Cs3Pt6Ge7As4 (space group F-43m), (111) surface plane; ML-r²SCAN+rVV10; surface energy σ 0.61 J m⁻²
Sc4Se5 (space group I4/m), (100) surface plane; ML-r2SCAN; surface energy σ 0.53 J m⁻²
Pr6Bi2As2C3O23 (space group C2/c), (021) surface plane; ML-r²SCAN+rVV10; surface energy σ 0.94 J m⁻²
Cs2CS3 (space group C2/c), (20-1) surface plane; ML-r²SCAN+rVV10; surface energy σ 0.24 J m⁻²
NbSn4 (space group C2/m), (100) surface plane; ML-r2SCAN; surface energy σ 0.50 J m⁻²
LiSm4Sb3Se4 (space group I-42m), (101) surface plane; ML-r2SCAN; surface energy σ 0.64 J m⁻²
LuNb3Fe2O12 (space group Amm2), (001) surface plane; ML-r2SCAN; surface energy σ 0.91 J m⁻²
Mg2Te2SeO (space group R-3), (0001) surface; ML-r²SCAN+D4; surface energy σ 0.14 J m⁻²
Ba2TeCl2 (space group P-3m1), (01-13) surface plane; ML-r2SCAN; surface energy σ 0.29 J m⁻²
Sc3MoO7 (space group C222_1), (150) surface plane; ML-r²SCAN+U; surface energy σ 0.92 J m⁻²
HfNiCu (space group Cmcm), (131) surface plane; ML-r2SCAN; surface energy σ 2.08 J m⁻²
LiBaIr (space group Pnma), (101) surface; ML-r2SCAN; surface energy σ 0.48 J m⁻²
Ta2Au6Ga (space group Fmmm), (101) surface plane; ML-r2SCAN; surface energy σ 1.21 J m⁻²
Sc2B (space group Cmcm), (021) surface; ML-r²SCAN+rVV10; surface energy σ 1.50 J m⁻²
Zr5Sn2H8 (space group Cmmm), (010) surface; ML-r2SCAN; surface energy σ 0.74 J m⁻²
Ta6Mo5Ni (space group C2/m), (13-2) surface plane; ML-PBEsol; surface energy σ 2.96 J m⁻²